Sr₂Ag₃Al₅ [#72]; ML-DFT-r2SCAN; bulk resistivity × electron mean free path: 17.5 ×10⁻¹⁶ Ω m²
Pt₃RhTe₆ [#146]; ML-DFT-r2SCAN; bulk resistivity × electron mean free path: 25.5 ×10⁻¹⁶ Ω m²
Sc3Mn9B13Ru [Imma]; ML-DFT-r2SCAN; bulk resistivity × electron mean free path: 30.4 ×10⁻¹⁶ Ω m²
Ba₂Ca₆SiTe₄As₃ [#216]; ML-r²SCAN+rVV10; bulk resistivity × electron mean free path: 101 ×10⁻¹⁶ Ω m²
Sr₂In₂Al [#166]; ML-DFT-r2SCAN; bulk resistivity × electron mean free path: 25.7 ×10⁻¹⁶ Ω m²
KYbS₂ [#166]; ML-r²SCAN+rVV10; bulk resistivity × electron mean free path: 138 ×10⁻¹⁶ Ω m²
In₅SnGe₃ [#163]; ML-DFT-r2SCAN; bulk resistivity × electron mean free path: 22.1 ×10⁻¹⁶ Ω m²
MnIr₃Al₂ [#31]; ML-DFT-r2SCAN; bulk resistivity × electron mean free path: 21.3 ×10⁻¹⁶ Ω m²
YSc₂Si₄ [#71]; ML-DFT-r2SCAN; bulk resistivity × electron mean free path: 21.1 ×10⁻¹⁶ Ω m²
Ba₂AuY [#11]; ML-DFT-r2SCAN; bulk resistivity × electron mean free path: 42.3 ×10⁻¹⁶ Ω m²
CaSc₂Ni₄Ga₂ [#12]; ML-DFT-r2SCAN; bulk resistivity × electron mean free path: 15.3 ×10⁻¹⁶ Ω m²
Hf₂AlMn₃ [#166]; ML-DFT-r2SCAN; bulk resistivity × electron mean free path: 23.1 ×10⁻¹⁶ Ω m²
HfPd4Zn3 [Pmma]; ML-DFT-r2SCAN; bulk resistivity × electron mean free path: 18.8 ×10⁻¹⁶ Ω m²
MgIrAu4 [F-43m]; ML-DFT-r2SCAN; bulk resistivity × electron mean free path: 14.7 ×10⁻¹⁶ Ω m²
Co4Sn15Ga [P4/mmm]; ML-DFT-r2SCAN; bulk resistivity × electron mean free path: 22.1 ×10⁻¹⁶ Ω m²
YAu2Sn [Fm-3m]; ML-DFT-r2SCAN; bulk resistivity × electron mean free path: 12.4 ×10⁻¹⁶ Ω m²
LaAgAs [P-62m]; ML-DFT-r2SCAN; bulk resistivity × electron mean free path: 37.2 ×10⁻¹⁶ Ω m²
OsNi₉As₂ [#123]; ML-DFT-r2SCAN; bulk resistivity × electron mean free path: 12.6 ×10⁻¹⁶ Ω m²
Ta₈V₃Zn₄Cr₆Fe₃ [#139]; ML-DFT-r2SCAN; bulk resistivity × electron mean free path: 22.5 ×10⁻¹⁶ Ω m²
EuMn7Zn9Co21Sn2 [Cmcm]; ML-DFT-r2SCAN; bulk resistivity × electron mean free path: 18.1 ×10⁻¹⁶ Ω m²
ZrTa₄Sn₅ [#123]; ML-DFT-r2SCAN; bulk resistivity × electron mean free path: 16.8 ×10⁻¹⁶ Ω m²
MgZrTi₂CuRu₃ [#123]; ML-DFT-r2SCAN; bulk resistivity × electron mean free path: 16.6 ×10⁻¹⁶ Ω m²
LuCoSi [#62]; ML-DFT-r2SCAN; bulk resistivity × electron mean free path: 25.4 ×10⁻¹⁶ Ω m²
PtGa₂Zn [#225]; ML-DFT-r2SCAN; bulk resistivity × electron mean free path: 11.0 ×10⁻¹⁶ Ω m²